A machine-learned model estimated all of the following values to approximate the stated functional; they are not calculations or measurements. Some random noise has been added.

Modelling the interface between NiAl(110) and rutile-structured MgF2(110) containing 8.8e14 B atoms per square centimetre (remark: not checked against measurements) with ML-r2SCAN meta-GGA, one finds that the work of adhesion (energy per area to part the interface into relaxed surfaces, leaving the impurity where the energy is lower) is 0.4 J m⁻².
For reference, the ML-r2SCAN+rVV10 work of adhesion (energy per area to part the interface into relaxed surfaces, leaving the impurity where the energy is lower) for the interface between Cu(001) and Ti-terminated aluminium diboride-structured TiB2(0001) containing a sheet density of 1.4e15 O atoms per cm² (remark: this method has passed no lab check, and failed one on pairs that react) is about 1.5 J m⁻².
For AgMg(110) on α-MoB-structured MoB(112) with B impurities at 2.6e14 cm⁻² between them (remark: not checked against measurements), we find the ML-r2SCAN meta-GGA interfacial work of separation to be about 2.1 J m⁻².
The ML-r2SCAN+rVV10 value of the work of separation (relaxed separated slabs minus the joined interface, per unit area, with the impurity on its preferred side) for a film of Sr(001) on Ti-terminated aluminium diboride-structured TiB2(0001) with S impurities at 4.5e14 cm⁻² at the interface (remark: this method has passed no lab check, and failed one on pairs that react) is about 1.7 J m⁻².
Modelling Sn(100) bonded to molybdenum disilicide-structured WSi2(001) with B impurities at 1.2e15 cm⁻² in between (remark: this method has passed no lab check, and failed one on pairs that react) with ML-r2SCAN+rVV10, one finds that the relaxed work of separation is 1.2 J m⁻².
In this work, the relaxed separation energy per unit area for the Ni(001)/HfO2(-111) (baddeleyite type) boundary decorated with H at an areal density of 4.6 nm^-2 (remark: not checked against measurements) at the ML-r2SCAN meta-GGA level is 0.97 J m⁻².
The ML-r2SCAN+rVV10 number for the relaxed work of separation of the Co(0001)-on-ZrO2(-111) (baddeleyite type) interface carrying S at 11.3 atoms per nm² (remark: this method failed a lab check: a work of adhesion's change between two substrates) is about 0.31 J m⁻².
The short answer is that the ML-r2SCAN+rVV10 relaxed separation work for Au(111) deposited over S at an areal density of 9.4 nm^-2 on C40-structured VSi2(0001) (remark: this method has passed no lab check, and failed one on pairs that react) is 0.76 J m⁻².
Using ML-r2SCAN meta-GGA, we find that the impurity-modified work of separation for the RuAl(110)/ZrO2(111) (baddeleyite type) stack with O at a coverage of 0.62 ML between the layers (remark: not checked against measurements) is 1.35 J m⁻².
The short answer is that the ML-r2SCAN meta-GGA interfacial work of separation for an interface holding F at 10.4 atoms per nm² between Ru(0001) and fluorite-structured SrF2(111) (remark: not checked against measurements) is 0.50 J m⁻².
The ML-r2SCAN+rVV10 functional places the relaxed separation work for CrB-structured TaB(111) coated with NiAl(110), with O at 9.0 atoms per nm² at the boundary (remark: this method has passed no lab check, and failed one on pairs that react) at 1.8 J m⁻².
[ML-r2SCAN+rVV10] The interfacial work of separation for a film of Co(0001) on In2O3(01-12) (corundum type) with 3.1e14 O atoms per square centimetre at the interface (remark: this method failed a lab check: a work of adhesion's change between two substrates) is 1.57 J m⁻².
Within ML-r2SCAN meta-GGA, the work of separation (relaxed, with the impurity staying on whichever surface gives the lower energy) for the Au(111)-on-rutile-structured SnO2(110) interface carrying a sheet density of 3.5e14 F atoms per cm² (remark: not checked against measurements) comes to 0.9 J m⁻².
With the ML-r2SCAN+rVV10 functional, the work of separation after relaxation for a layer of Ru(0001) on a substrate of B-terminated aluminium diboride-structured VB2(0001) with 0.56 ML of Cl sandwiched between them (remark: this method has passed no lab check, and failed one on pairs that react) works out to 0.63 J m⁻².
The ML-r2SCAN meta-GGA value of the impurity-modified work of separation for NiAl(110) on fluorite-structured NiSi2(110) with Al at a coverage of 0.56 ML between them (remark: not checked against measurements) is 2.12 J m⁻².
When Ag(111) on TaN-terminated ε-Fe2N-structured Ta2N(-12-11) with 6.9e14 atoms/cm² of C where the two meet (remark: this method has passed no lab check, and failed one on pairs that react) is treated with ML-r2SCAN+rVV10, the separation energy per unit area (after relaxation, impurity kept on the side that minimizes the energy) is 1.46 J m⁻².
